Machine-learning estimates (not simulated directly).

TiRb<sub>4</sub>Se<sub>4</sub> (I-42m) / ML-hybrid DFT (HSE06) / predicted bandgap: 3.12 eV
BiCs<sub>4</sub>Lu<sub>3</sub>S<sub>8</sub> (R-3m) / ML-hybrid DFT (HSE06) / predicted bandgap: 2.96 eV
Sr24Nb15O60(SeO4) (R3m) / ML-hybrid DFT (HSE06) / predicted bandgap: 2.31 eV
MgCu<sub>2</sub>GeSe<sub>2</sub>S<sub>2</sub> (I4/mmm) / ML-hybrid DFT (HSE06) / predicted bandgap: 1.37 eV
ordered Na<sub>0.5</sub>Li<sub>0.5</sub>VMoO<sub>6</sub> (P2<sub>1</sub>/m) / ML-hybrid DFT (HSE06) / predicted bandgap: 3.62 eV
Sn<sub>2</sub>MnCdCu<sub>4</sub>S<sub>8</sub> (P-42m) / ML-hybrid DFT (HSE06) / predicted bandgap: 1.35 eV
La2Sb6Ir3OsAu6 (P63mc) / ML-HSE06 with spin-orbit coupling / predicted bandgap: 0.00 eV
Ca2Gd3V3Si3O20 (F222) / ML-hybrid DFT (HSE06) / predicted bandgap: 4.37 eV
BiRb<sub>2</sub>HBr<sub>6</sub> (Cm) / ML-DD-r²SCANH with spin-orbit coupling / predicted bandgap: 4.32 eV
Cr<sub>2</sub>BeSe<sub>4</sub> (Fd-3m) / ML-HSE06 with spin-orbit coupling / predicted bandgap: 1.22 eV
Ba<sub>5</sub>Ge<sub>3</sub>O (Ama2) / ML-hybrid DFT (HSE06) / predicted bandgap: 0.03 eV
Ga<sub>6</sub>Be<sub>2</sub>Ba<sub>9</sub>Si<sub>4</sub>Sb<sub>16</sub> (P-1) / ML-hybrid DFT (HSE06) / predicted bandgap: 0.73 eV
ordered ZnTe<sub>0.25</sub>S<sub>0.75</sub> (Pmm2) / ML-HSE06+D3 / predicted bandgap: 2.08 eV
K<sub>4</sub>Ag<sub>2</sub>O<sub>6</sub> (Pbca) / ML-HSE06+D3 / predicted bandgap: 2.28 eV
CsRb$_{2}$BP$_{2}$ (C2/c) / ML-hybrid DFT (HSE06) / predicted bandgap: 2.45 eV
GeH<sub>4</sub>N<sub>6</sub> (P2<sub>1</sub>/c) / ML-hybrid DFT (HSE06) / predicted bandgap: 5.56 eV